Machine-learned estimates follow: all values approximate what the named method would give, and none is a calculation or measurement. Some random noise has been added.

The entry for In(101) deposited over 0.94 ML of Ti on VC(001) (remark: this method has passed no lab check, and failed one on pairs that react) records the ML-predicted r²SCAN+rVV10 separation energy per unit area (after relaxation, impurity kept on the side that minimizes the energy) as about 3.1 J/m2.
Question: For an interface between Hf2Cu and SiGe(110) containing a single S interstitial (remark: an idealized interface), what is the best-site segregation energy (interface minus semiconductor interior) in ML-predicted DFT-r2SCAN? Answer: -1.9 eV.
For a F(O)-Li(Al) pair in corundum (alumina), the ML-predicted DFT-HSE06 Eb (neutral defects, > 0 is attractive) is 7.25 eV.
Within the ML-predicted DFT-HSE06 approximation, the binding energy Eb (neutral defects, isolated defects minus complex) for a defect pair of a Hf-for-Si substitution and an Y-for-Ge substitution in zinc blende SiGe (ordered alloy structure) takes the value about 2.5 eV.
Entry for a vacancy decorated with three Mg and one Sn on adjacent substitutional sites in Si: ML-predicted DFT-HSE06 total binding energy (fully separated minus clustered, neutral charge states throughout) = 5.9 eV.
Evaluating the pairing energy for neutral pair from neutral constituents (positive if bound) for Fe on Ge's site next to interstitial Al in zinc-blende SiGe (F-43m, an ordered alloy) with ML-predicted DFT-HSE06 gives 2.6 eV.
The ML-predicted DFT-r2SCAN relaxed film-substrate work of separation for Sn(100)/TaSi2(10-11) with O impurities at 4.5e14 cm⁻² between film and substrate (remark: not checked against measurements) is about 0.8 J/m2.
For the binding energy (positive if they attract) (between neutral defects) of a rhenium–carbon defect pair (Re_Si–C_Si) in Si, ML-predicted DFT-HSE06 yields 0.8 eV.
If ML-predicted DFT-HSE06 is used for a Se_{O}-Nᵢ pair in tetragonal SrTiO₃ (I4/mcm, #140), the resulting Eb (neutral defects, energy cost of separating the pair) is 0.32 eV.
